Output of a DFT surrogate for materials that may not exist (not simulated directly):

Calculations on bilayer SrF2(H2O)2 with ML-r2SCAN+rVV10 (remark: this method failed a lab check) yield a work of separation of 0.657 J m-2.
With ML-r2SCAN+rVV10, we obtain for bilayer SbAsS (remark: this method failed a lab check) a work of separation of 0.315 J m-2.
Calculations on bilayer FeGa2S4 with ML-r2SCAN+rVV10 (remark: this method failed a lab check) yield a work of separation of 0.263 J m-2.
With ML-r2SCAN+rVV10, we obtain for bilayer ZnGa2O4 (remark: this method failed a lab check) a work of separation of 0.455 J m-2.
With ML-r2SCAN+rVV10, we obtain for bilayer LaSe3 (remark: this method failed a lab check) a work of separation of 0.343 J m-2.
Calculations on bilayer Hf3TeI7 with ML-r2SCAN+rVV10 (remark: this method failed a lab check) yield a work of separation of 0.241 J m-2.
Calculations on bilayer CoTiTe3 with ML-r2SCAN+rVV10 (remark: this method failed a lab check) yield a work of separation of 0.361 J m-2.
With ML-r2SCAN+rVV10, we obtain for bilayer HfTiS4 (remark: this method failed a lab check) a work of separation of 0.291 J m-2.